Machine-learning estimates

ML-r²SCAN+U gives Nd2NiPtO6 [R3] a hole mass of 2.91 m_e.

ML-DFT (r2SCAN) gives Ca3La7Ni18Ag35 [I4mm] an energy of formation of -0.13 eV per atom.

ML-DFT (r2SCAN) gives a-La2O3-TeO2 (molar ratio 37.9:62.1) (remark: a learned potential made the glass) a formation energy of -2.50 eV/atom.

ML-r²SCAN+rVV10 predicts that Rb2GeP2 [Ibam] has a hole mass of 1.12 m_e.

ML-HSE06 + SOC predicts that the InxAl1−xP (x = 0.8125)/AlxGa1−xAs (x = 0.0625) interface (substrate: Ge(110)) (remark: this method failed a lab check) has a hole barrier from the first layer into the second of -0.37 eV.

ML-DFT (r2SCAN) gives KSnIO6 [P6_322] a static permittivity of 6.49.

ML-hybrid DFT (HSE06) predicts that SrSn4Se6 [P1] has an electronic permittivity of 10.1.

ML-r²SCAN with HSE06's shift predicts that a-Se59S41 (remark: a learned potential made the glass; this method failed a lab check) has an estimated Tauc gap of 1.78 eV.

ML-r²SCAN+rVV10 predicts that Ba11CdTe4O24 [I4_1/a] has a bulk modulus of 99 GPa.

ML-DFT (r2SCAN) predicts that a-In2O3-HfO2-ZnO (molar ratio 46:38:16.1) (remark: a learned potential made the glass) has a static dielectric constant of 17.1.

an ML model of the study of adsorption in HSE06 (starting from r²SCAN's structures) gives the Mg2BeCd3Bi4 (0001) surface [P-3m1] an adsorption energy of OH by HSE06 of -0.36 eV.

ML-DFT (r2SCAN) gives the Ni/6H-SiC(0001) interface an interface energy of 1.02 J/m².

ML-r²SCAN with HSE06's shift gives amorphous Si47Co25P18Li10 oxide (remark: a learned potential made the glass; this method failed a lab check) an estimated Tauc gap of 4.73 eV.

ML-r²SCAN+rVV10 gives cadmium tetrabromoaluminate [C2/m] a hole mass of 3.4 m_e.

ML-RPBE predicts that the (20-1) surface of Al3As2Ru [C2/m] has an adsorption energy of O by RPBE of -0.78 eV.

ML-r²SCAN+U and HSE06 predicts that potassium pentafluoromanganate(III) [P2_1/c] has a static permittivity of 6.21.

ML-hybrid DFT (HSE06) predicts that MnGaSe2 [P4_332] has an estimated band gap of 0.94 eV.

ML-r²SCAN+rVV10 gives Cu7Si [P-6m2] an estimated band gap of 0.00 eV.

ML-HSE06 + SOC predicts that In0.3125Al0.625Ga0.0625P/GaAs on In0.0625Ga0.9375As(001) (remark: this method failed a lab check) has a hole barrier from the first layer into the second of -0.76 eV.

ML-r²SCAN+D3 gives a-S40Se31Ge16Sb13 (remark: a learned potential made the glass) an estimated gap without tail states of 1.91 eV.

ML-DFT (r2SCAN) predicts that Ca6Dy9In10Sn5Rh6 [Pmm2] (remark: 4f levels left out) has an estimated band gap of 0.00 eV.

ML-hybrid DFT (HSE06) gives the NaBaIrH6 (110) surface [F-43m] (from the bulk band edges) an ionization potential of 6.05 eV.

ML-r²SCAN with HSE06 band edges gives a Hg vacancy defect in Hg2TcO4 [C2/c] (remark: further charges may be stable) a transition level above valence band (0/-1) of 0.69 eV.

an ML model of the study of adsorption in HSE06+D4 (starting from r²SCAN's structures) predicts that the Ag2ZrSe3 (10-1) surface [C2/m] has an adsorption energy of O by HSE06+D4 of 1.33 eV.